Output of a DFT surrogate for possibly hypothetical materials (not first-principles results)

Calculations on La₃YO₆ [R3̄] with ML-r2SCAN, with HSE06's ε∞ yield a static permittivity of 15.7.
With ML-HSE06+D3, we obtain for CdGaPS [R3m] a static permittivity of 9.9.
Calculations on ScO(NO₃) [I4/m] with ML-r2SCAN+U yield a static permittivity of 9.4.
With ML-r2SCAN+rVV10, we obtain for SrBi2Se2S2 [R3] a static permittivity of 43.9.
With ML-r2SCAN+rVV10 and PBEsol+U, we obtain for ordered Mg₀.₈Hg₀.₂S [I4̄] a static permittivity of 8.2.
Calculations on Ca₂CrSnO₆ [R3m] with ML-r2SCAN+U and HSE06 yield a static permittivity of 23.5.
With ML-r2SCAN and HSE06, we obtain for Cu₃(AsO₄)₂ (cupric arsenate) [P1̄] a static permittivity of 8.0.
Calculations on NiMnF4 [Pmn21] with ML-r2SCAN+U and HSE06 yield a static permittivity of 6.7.
Calculations on CsK₂As₃O₉ [P2₁/c] with ML-r2SCAN yield a static permittivity of 6.6.
Calculations on NiSeO3 [Pnma] with ML-r2SCAN+U and HSE06 yield a static permittivity of 9.8.
Calculations on AlCrGeS₅ [Pnma] with ML-r2SCAN, with HSE06's ε∞ yield a static permittivity of 8.7.
Calculations on AgPdCrO₄ [P4₁22] with ML-HSEsol yield a static permittivity of 12.4.
With ML-r2SCAN, we obtain for Al₄Si₂C₅ [P2₁/c] a static permittivity of 14.2.
With ML-PBEsol+U, we obtain for TeVO4 [I41md] a static permittivity of 24.1.
Calculations on Sr₅(BO₃)₃Cl [Fmm2] with ML-r2SCAN yield a static permittivity of 10.4.
With ML-r2SCAN+rVV10, we obtain for CdO₂ (cadmium peroxide) [Pa3̄] a static permittivity of 9.2.
Calculations on Sr13Mg2Ge2P8 [P-1] with ML-r2SCAN yield a static permittivity of 18.1.
Calculations on BaGa₂MnS₅ [I4/mcm] with ML-r2SCAN and PBEsol+U yield a static permittivity of 12.6.
With ML-r2SCAN, we obtain for Ba₅ZrN₄F₂ [Amm2] a static permittivity of 21.7.
With ML-r2SCAN, we obtain for C₄H₁₃GaN₂ [P1̄] a static permittivity of 3.89.
With ML-r2SCAN+U and HSE06, we obtain for TiCaO₄ [Pmn2₁] a static permittivity of 15.3.
Calculations on NaSbS2 [R-3m] with ML-r2SCAN and r2SCAN+rVV10 yield a static permittivity of 109.
Calculations on MnF₄ (manganese tetrafluoride) [Fdd2] with ML-r2SCAN yield a static permittivity of 5.26.
With ML-HSEsol, we obtain for Ag3TaSe4 [P-43m] a static permittivity of 5.09.
With ML-HSE06, we obtain for PbSiO3 [P21/c] a static permittivity of 13.1.
With ML-r2SCAN, we obtain for SnB5O7F3 [Cmc21] a static permittivity of 8.5.
Calculations on Ba₂SiO₄ (barium orthosilicate) [Fddd] with ML-r2SCAN yield a static permittivity of 12.5.
Calculations on La₅Si₃H₃W₂O₁₈ [Pbcn] with ML-r2SCANh yield a static permittivity of 15.6.
With ML-HSEsol, we obtain for Mg₅TaSb₃O₁₅ [Pc] a static permittivity of 14.0.
Calculations on Y2Te3 [P-1] with ML-r2SCAN yield a static permittivity of 16.5.
Calculations on LaNa(CO₃)₂ [C2/c] with ML-r2SCAN yield a static permittivity of 8.4.
With ML-r2SCAN, we obtain for K₂Sn(OH)₆ (potassium hexahydroxostannate) [P2₁/c] a static permittivity of 6.8.